Surrogate-model predictions

{"compound": "P4/mmm PdHg(110) on P21/c Ba2Bi2O5(10-1)", "method": "surrogate r²SCAN+rVV10", "remark": "this method failed a lab check: work of separation", "work of separation [J/m²]": 0.64}
{"compound": "P4mm BaTiO3(210) on Pnnm CaCl2(110)", "method": "surrogate r²SCAN+rVV10", "work of separation [J/m²]": 0.96}
{"compound": "IrO2(100) [P4_2/mnm] covered by NbN(100) [Fm-3m]", "method": "surrogate r²SCAN+rVV10", "work of separation [J/m²]": 3.93}
{"compound": "BaCO3(001) [Pnma] covered by TiSi(001) [Pnma]", "method": "surrogate r²SCAN+rVV10", "remark": "this method failed a lab check: work of separation", "work of separation [J/m²]": 1.28}
{"compound": "AlInAs2(112) [P-4m2] [zincblende (110)] covered by BaF2(110) [Fm-3m]", "method": "surrogate r²SCAN+rVV10", "work of separation [J/m²]": 0.89}
{"compound": "Fm-3m Mg2Si(111) on P-421m BaTe3(100)", "method": "surrogate r²SCAN+rVV10", "work of separation [J/m²]": 1.12}
{"compound": "P63/mmc Zr(0001) on Fm-3m SrPo(100)", "method": "surrogate r²SCAN+rVV10", "remark": "this method failed a lab check: work of separation", "work of separation [J/m²]": 1.27}
{"compound": "Au(111) [Fm-3m] covered by Cr(100) [Im-3m]", "method": "surrogate r²SCAN+rVV10", "work of separation [J/m²]": 3.23}
{"compound": "Pt(111) on TiO2(001) (brookite structure)", "method": "surrogate r²SCAN+rVV10", "remark": "this method failed a lab check: a work of adhesion's change between two substrates", "work of separation [J/m²]": 1.18}
{"compound": "AuSn4(010) [Ccce] covered by Rh(111) [Fm-3m]", "method": "surrogate r²SCAN+rVV10", "work of separation [J/m²]": 2.94}
{"compound": "YOF(0001) [R-3m] covered by CuSe2(001) [Pnnm]", "method": "surrogate r²SCAN+rVV10", "remark": "this method failed a lab check: work of separation", "work of separation [J/m²]": 0.27}
{"compound": "Cmcm TaB(111) on Cmce P(010)", "method": "surrogate r²SCAN+rVV10", "remark": "this method failed a lab check: work of separation", "work of separation [J/m²]": 1.89}
{"compound": "Li2PdO2(011) [Immm] covered by WC(11-20) [P-6m2]", "method": "surrogate r²SCAN+rVV10", "remark": "this method failed a lab check: work of separation", "work of separation [J/m²]": 1.33}
{"compound": "ScAs(100) [Fm-3m] covered by Ru(10-10) [P6_3/mmc]", "method": "surrogate r²SCAN+rVV10", "work of separation [J/m²]": 3.11}
{"compound": "Im-3m W(111) on I4/mmm NbPd3(101)", "method": "surrogate r²SCAN+rVV10", "work of separation [J/m²]": 5.58}
{"compound": "PtAl(110) [P2_13] covered by Mo5Ge3(110) [I4/mcm]", "method": "surrogate r²SCAN+rVV10", "work of separation [J/m²]": 3.84}
{"compound": "YB6(111) [Pm-3m] covered by ZrTe2(0001) [P-3m1]", "method": "surrogate r²SCAN+rVV10", "work of separation [J/m²]": 0.47}
{"compound": "P-421m BaS3(100) on R-3m RbLuSe2(0001)", "method": "surrogate r²SCAN+rVV10", "work of separation [J/m²]": 0.5}
{"compound": "orthorhombic perovskite-structured LaGaO3(010)/Ca(111) interface", "method": "surrogate r²SCAN+rVV10", "remark": "this method failed a lab check: a work of adhesion's change between two substrates", "work of separation [J/m²]": 3.34}
{"compound": "KAuO2(010) [Pmmm] covered by Cu2ZnGeTe4(001) [I-4]", "method": "surrogate r²SCAN+rVV10", "work of separation [J/m²]": 0.48}
{"compound": "Ag(111) [Fm-3m] covered by TbZn(110) [Pm-3m]", "method": "surrogate r²SCAN+rVV10", "work of separation [J/m²]": 2.17}
{"compound": "Yb(110) [Fm-3m] covered by LaCuO3(10-14) [R-3c]", "method": "surrogate r²SCAN+rVV10", "work of separation [J/m²]": 5.25}
{"compound": "Co(10-11) [P6_3/mmc] covered by CaTi2O4(001) [Cmcm]", "method": "surrogate r²SCAN+rVV10", "work of separation [J/m²]": 2.47}
{"compound": "Dy(0001) [P6_3/mmc] covered by ZrB2(10-11) [P6/mmm]", "method": "surrogate r²SCAN+rVV10", "work of separation [J/m²]": 3.17}
{"compound": "Y2BiO2(101) [I4/mmm] covered by Ba3SnO(111) [Pm-3m]", "method": "surrogate r²SCAN+rVV10", "work of separation [J/m²]": 1.51}
{"compound": "YIr2(111) [Fd-3m] covered by PrCd(110) [Pm-3m]", "method": "surrogate r²SCAN+rVV10", "work of separation [J/m²]": 2.99}
{"compound": "SnO2(110) [P4_2/mnm] covered by SrTl(100) [Pm-3m]", "method": "surrogate r²SCAN+rVV10", "remark": "this method failed a lab check: work of separation", "work of separation [J/m²]": 2.5}
{"compound": "Li2CN2(101) [I4/mmm] covered by Pd7Se4(010) [P2_12_12]", "method": "surrogate r²SCAN+rVV10", "remark": "this method failed a lab check: work of separation", "work of separation [J/m²]": 0.56}
{"compound": "Mn5Ge3(10-10) [P6_3/mcm] covered by ScAl3(110) [Pm-3m]", "method": "surrogate r²SCAN+rVV10", "work of separation [J/m²]": 2.56}
{"compound": "rock salt-structured KCl(001)/Pb(111) interface", "method": "surrogate r²SCAN+rVV10", "remark": "this method failed a lab check: a work of adhesion's change between two substrates", "work of separation [J/m²]": 0.23}
{"compound": "MgI2(0001) [P-3m1] covered by Ag2O3(110) [Fdd2]", "method": "surrogate r²SCAN+rVV10", "work of separation [J/m²]": 0.4}
{"compound": "LaSn3(100) [Pm-3m] covered by Pt2Ge3(201) [Pnma]", "method": "surrogate r²SCAN+rVV10", "work of separation [J/m²]": 1.95}